Surrogate-model predictions

diamond (C), complex formed by a substitutional vanadium atom and a substitutional As atom
functional: estimated hybrid DFT (HSE06)
remark: shallow levels aren't counted
charge-state transition level (2+/+) referenced to the VBM: 1.02 eV

o-HfO2 (Pca21), nearest-neighbour configuration of P occupying one O site and Ta substituting for Hf
functional: estimated HSE06
remark: shallow levels aren't counted
-1/-2 thermodynamic level (from VBM): 5.12 eV